Neural-network predictions for real and hypothetical materials:

glassy InSnZnSiOx (In:Sn:Zn:Si = 68:20:9:3) was studied in ML-r²SCAN (remark: a learned potential made the glass), where its static dielectric constant equals 15.

glassy WSiTaOx (W:Si:Ta = 73:17:10) was studied in ML-r²SCAN (remark: a learned potential made the glass), where its static dielectric constant equals 10.

Within ML-r²SCAN, glassy HfZrPOx (Hf:Zr:P = 65:24:11) (remark: a learned potential made the glass) is found to have a static dielectric constant of 18.

amorphous Co59Bi41 oxide was studied in ML-r²SCAN (remark: a learned potential made the glass), where its static dielectric constant equals 20.

Within ML-r²SCAN, amorphous Zr96Al4 oxide (remark: a learned potential made the glass) is found to have a static dielectric constant of 24.

Within ML-r²SCAN, amorphous Ti52Pb48 oxide (remark: a learned potential made the glass) is found to have a static dielectric constant of 26.

glassy As–Sb–Se (18 at.% As, 41 at.% Sb and 41 at.% Se) was studied in ML-r²SCAN (remark: a learned potential made the glass), where its static dielectric constant equals 28.

Within ML-r²SCAN, glassy Si-La-Zr-O-N (cation ratio Si:La:Zr = 52:40:8, N/(N+O) = 0.14) (remark: a learned potential made the glass) is found to have a static dielectric constant of 15.

amorphous Te30Si12Se58 was studied in ML-r²SCAN (remark: a learned potential made the glass), where its static dielectric constant equals 14.

glassy SiBAlOx (Si:B:Al = 47:28:25) was studied in ML-r²SCAN (remark: a learned potential made the glass), where its static dielectric constant equals 4.3.

glassy HfScAlOx (Hf:Sc:Al = 43:32:25) was studied in ML-r²SCAN (remark: a learned potential made the glass), where its static dielectric constant equals 17.

Within ML-r²SCAN, amorphous Te49Na31Ga20 oxide (remark: a learned potential made the glass) is found to have a static dielectric constant of 13.

glassy TiNbOx (Ti:Nb = 75:25) was studied in ML-r²SCAN (remark: a learned potential made the glass), where its static dielectric constant equals 31.

glassy silicon aluminum zirconium oxide (Al/(Si+Al+Zr) = 0.18, Zr/(Si+Al+Zr) = 0.04) was studied in ML-r²SCAN (remark: a learned potential made the glass), where its static dielectric constant equals 4.5.

Within ML-r²SCAN, glassy Bi–Te–Se (24 at.% Bi, 52 at.% Te and 24 at.% Se) (remark: a learned potential made the glass) is found to have a static dielectric constant of 35.

glassy Sn-Zn-In-O (cation ratio Sn:Zn:In = 66:26:8) was studied in ML-r²SCAN (remark: a learned potential made the glass), where its static dielectric constant equals 15.

glassy TiLuAlZrOx (Ti:Lu:Al:Zr = 72:12:10:6) was studied in ML-r²SCAN (remark: a learned potential made the glass), where its static dielectric constant equals 25.

Within ML-r²SCAN, amorphous Al69Ge23Zr8 oxide (remark: a learned potential made the glass) is found to have a static dielectric constant of 10.

Within ML-r²SCAN, glassy HfAlZrOx (Hf:Al:Zr = 68:22:10) (remark: a learned potential made the glass) is found to have a static dielectric constant of 18.

glassy Si-Y-Al-O-N (cation ratio Si:Y:Al = 74:21:5, N/(N+O) = 0.15) was studied in ML-r²SCAN (remark: a learned potential made the glass), where its static dielectric constant equals 8.

glassy Al-Hf-Zr-O-N (cation ratio Al:Hf:Zr = 39:38:23, N/(N+O) = 0.15) was studied in ML-r²SCAN (remark: a learned potential made the glass), where its static dielectric constant equals 17.

glassy Si-B-Ti-Zr-O-N (cation ratio Si:B:Ti:Zr = 52:17:17:14, N/(N+O) = 0.16) was studied in ML-r²SCAN (remark: a learned potential made the glass), where its static dielectric constant equals 8.

Within ML-r²SCAN, glassy ZrGaOx (Zr:Ga = 65:35) (remark: a learned potential made the glass) is found to have a static dielectric constant of 19.

amorphous Zn39Si28Sn25Al8 oxide was studied in ML-r²SCAN (remark: a learned potential made the glass), where its static dielectric constant equals 10.

glassy C–Te (48 at.% C and 52 at.% Te, mass density 2.815 g cm⁻³) was studied in ML-r²SCAN (remark: a learned potential made the glass), where its static dielectric constant equals 18.

Within ML-r²SCAN, glassy titanium hafnium silicon oxide (Ti₀.₇₉Hf₀.₁₈Si₀.₀₃O₂) (remark: a learned potential made the glass) is found to have a static dielectric constant of 27.

glassy indium bismuth aluminum oxide (In₀.₅₃Bi₀.₄₃Al₀.₀₄O₁.₅) was studied in ML-r²SCAN (remark: a learned potential made the glass), where its static dielectric constant equals 21.

Within ML-r²SCAN, glassy HfNaBiSiOx (Hf:Na:Bi:Si = 59:18:14:9) (remark: a learned potential made the glass) is found to have a static dielectric constant of 17.

Within ML-r²SCAN, glassy Sn-Al-Ta-O-N (cation ratio Sn:Al:Ta = 49:27:24, N/(N+O) = 0.47) (remark: a learned potential made the glass) is found to have a static dielectric constant of 20.

Within ML-r²SCAN, glassy SrBaZrOx (Sr:Ba:Zr = 60:31:9) (remark: a learned potential made the glass) is found to have a static dielectric constant of 16.

Within ML-r²SCAN, amorphous As26Ga6Sn38S30 (remark: a learned potential made the glass) is found to have a static dielectric constant of 27.

Within ML-r²SCAN, glassy Si-Ba-O-N (cation ratio Si:Ba = 60:40, N/(N+O) = 0.35) (remark: a learned potential made the glass) is found to have a static dielectric constant of 11.